Machine-learning estimates, not calculations

baddeleyite-type HfO$_2$, Na–C complex (Na$_{i}$–C$_{O}$); surrogate HSE06 hybrid DFT (remark: shallow levels aren't counted); trap level E$_t$ − E$_v$ (+5/+7) 1.81 eV
α-Al$_2$O$_3$, W–W complex (W$_{Al}$–W$_{Al}$); surrogate HSE06 hybrid DFT (remark: shallow levels aren't counted); trap level E$_t$ − E$_v$ (-4/-3) 7.92 eV
4H-SiC, Hf–Ge complex (Hf$_{C}$–Ge$_{Si}$); ML-estimated HSE06 hybrid DFT (remark: shallow levels aren't counted); trap level E$_t$ − E$_v$ (0/+1) 1.43 eV
2H-WSe$_2$, Nb–F complex (Nb$_{W}$–F$_{Se}$); surrogate HSE06 hybrid DFT (remark: shallow levels aren't counted); trap level E$_t$ − E$_v$ (-1/0) 1.33 eV
beta-Si$_3$N$_4$, In–I complex (In$_{Si}$–I$_{N}$); estimated HSE06 hybrid DFT (remark: shallow levels aren't counted); trap level E$_t$ − E$_v$ (-1/+1) 4.04 eV
α-quartz SiO2 (P3221), vacancy of Si next to interstitial K; ML-HSE06 hybrid DFT (remark: shallow levels aren't counted); trap level E$_t$ − E$_v$ (-1/0) 3.03 eV
HfZrO$_4$ (Pc, No. 7), Zr–Mg complex (Zr$_{O}$–Mg$_{Zr}$), compositionally ordered alloy; ML-estimated HSE06 hybrid DFT (remark: shallow levels aren't counted); trap level E$_t$ − E$_v$ (0/+2) 3.67 eV
h-BN, In–Ga complex (In$_{B}$–Ga$_{N}$); estimated HSE06 hybrid DFT (remark: shallow levels aren't counted); trap level E$_t$ − E$_v$ (0/+1) 2.63 eV
alpha-CaF$_2$, Be–Zr complex (Be$_{i}$–Zr$_{Ca}$); ML-predicted HSE06 hybrid DFT (remark: shallow levels aren't counted); trap level E$_t$ − E$_v$ (0/+1) 7.91 eV
ZrSiO4 (I41/amd), La on Si's site next to Ti on Si's site; ML-predicted HSE06 hybrid DFT (remark: shallow levels aren't counted); trap level E$_t$ − E$_v$ (+1/+2) 0.23 eV
C (Fd$\bar{3}$m, No. 227), Ni–Ca complex (Ni$_{C}$–Ca$_{C}$); estimated HSE06 hybrid DFT (remark: shallow levels aren't counted); trap level E$_t$ − E$_v$ (0/+1) 0.98 eV
ZnO, Cu–Be complex (Cu$_{Zn}$–Be$_{Zn}$); estimated HSE06 hybrid DFT (remark: shallow levels aren't counted); trap level E$_t$ − E$_v$ (0/+1) 0.2 eV